Q: What does ML-DFT-HSE06 give for Gd₂CF₂(0001) surface [P-3m1] (from the bulk band edges)?
A: The ionisation energy is 4.45 eV.

Q: What does an ML model of a dielectric-dependent hybrid+SOC give for KTaO3/Y0.5Bi0.5ScO3 on K0.5Na0.5Ta0.75Nb0.25O3(001) (remark: this method failed a lab check)?
A: The valence band offset Ev(first layer) − Ev(second layer) is -1.07 eV.

Task: estimate the ML model of a dielectric-dependent hybrid+SOC result for the β-In₀.₂₅Al₀.₇₅GaO₃/β-Al₁.₅In₀.₂₅Ga₀.₂₅O₃ interface on β-Al₁.₂₅Ga₀.₇₅O₃(010) (remark: this method failed a lab check).
Answer: conduction band offset Ec(second layer) − Ec(first layer) 0.49 eV

Task: estimate the ML-DFT-r2SCAN result for Zn3Ta on amorphous ZrO2 with 2 O/nm² between them (remark: a learned potential made the glass).
Answer: unrelaxed work of separation 2.28 J m-2

Task: estimate the ML-DFT-r2SCAN result for Co₇Ni₂₃H₄₃ [R3m].
Answer: shear modulus μ 61 GPa

Q: What does ML-DFT-r2SCAN give for Mg₂OSe [I-42d]?
A: The effective mass of holes is 1.63 m0.

Task: estimate the ML-DFT-r2SCAN result for the V_Mg⁰ defect in Mg₂AlSi₂ [P-1] (Mg-rich).
Answer: ΔEf 0.84 eV

Q: What does ML-DD-RSH-CAM give for the Mg_Bi defect in Bi₂MgS₄ [C2/m] (remark: further charges may be stable)?
A: The transition level ε(0/1−) measured from the VBM is 0.25 eV.

Q: What does ML-RPBE give for Y₂FeSn₂(101) surface [C2/m]?
A: The DFT-RPBE CH₃ adsorption energy is 0.38 eV.

Q: What does ML-DFT-r2SCAN give for the V_Mg⁰ defect in BaMg₁₁ [I4₁/amd] (Mg-rich)?
A: The ΔEf is 0.90 eV.

Q: What does ML-r2SCAN with HSE06 band edges give for the Ru_Mn defect in MnTiO₃ (manganese titanate) [R-3] (remark: further charges may be stable)?
A: The transition level ε(0/1−) measured from the VBM is 2.50 eV.

Task: estimate the ML-DFT-HSE06 result for La₁₆NiGe₁₆Si₁₅ [R3].
Answer: predicted VBM–CBM gap 0.00 eV